# Approximate values from a learned model (not calculations)

## hexagonal ClI2N3Sr6 (P6/mmm)
ML-GW (G0W0@r2SCAN) results
estimated lowest direct bandgap: 3.2 eV

## triclinic Li2MgNiO8P2 (P-1)
ML-r2SCAN+U results
estimated lowest direct bandgap: 4.3 eV

## monoclinic Pb2S3Tl2 (C2/m)
ML-r2SCAN+rVV10 results
estimated lowest direct bandgap: 1.0 eV

## Cs2BaRaF6 (P21/c)
ML-r²SCAN results
estimated lowest direct bandgap: 6.6 eV

## monoclinic Cl2O17Sc2Te7 (P2/c)
ML-HSE06 results
estimated lowest direct bandgap: 4.2 eV

## orthorhombic ordered Cs0.5KLi0.5O (Pnnm)
ML-r²SCAN results
estimated lowest direct bandgap: 2.5 eV

## monoclinic H8O17P6Zr3 (P21/m)
ML-HSE06 results
estimated lowest direct bandgap: 5.8 eV

## Na2Mg2Ga(PO4)3 (Pca21)
ML-HSE06 results
estimated lowest direct bandgap: 6.4 eV

## Zr2OAs2 (C2/m)
ML-r2SCANh results
estimated lowest direct bandgap: 0.8 eV

## orthorhombic C2HfO5 (Pnna)
ML-r2SCAN+rVV10 results
estimated lowest direct bandgap: 3.5 eV

## hexagonal BrOTl3 (P63/mmc)
ML-HSE06 results
estimated lowest direct bandgap: 1.9 eV

## trigonal FNaO2Pb (P3m1)
ML-r2SCAN+rVV10 results
estimated lowest direct bandgap: 1.5 eV

## monoclinic In2Re3S6 (C2/c)
ML-HSE06 results
estimated lowest direct bandgap: 1.5 eV

## triclinic RbSe3Si (P-1)
ML-HSE06 results
estimated lowest direct bandgap: 2.5 eV

## P2N7H12Br (P-1)
ML-HSE06 results
estimated lowest direct bandgap: 6.1 eV

## hexagonal BrCaHO (P63mc)
ML-r²SCAN results
estimated lowest direct bandgap: 5.3 eV

## O6H12I2GeSe2 (C2)
ML-HSE06 results
estimated lowest direct bandgap: 3.2 eV

## rhombohedral GaGe7Mg11Mn7O40Pb2RhSn (R3m)
ML-r2SCAN+U results
estimated lowest direct bandgap: 1.5 eV

## rhombohedral La3LuO6 (R-3)
ML-HSE06 results
estimated lowest direct bandgap: 5.4 eV

## RbAt2 (I4/mmm)
ML-HSE06 results
estimated lowest direct bandgap: 1.6 eV

## monoclinic BiCuS3Sr (P21/m)
ML-HSE06 results
estimated lowest direct bandgap: 2.0 eV

## monoclinic Al4CO5RbScTe (Cm)
ML-r²SCAN results
estimated lowest direct bandgap: 2.5 eV

## tetragonal O4Rb4Zn (I4/m)
ML-HSE06 results
estimated lowest direct bandgap: 2.7 eV

## orthorhombic Al23O34Rb (Amm2)
ML-HSE06 results
estimated lowest direct bandgap: 3.7 eV